Ca2PF4 (I-42d) (at 300 K) was studied in ML-r²SCAN+U, where its isotope-pure lattice thermal conductivity (LTC) equals 1.9 W/mK.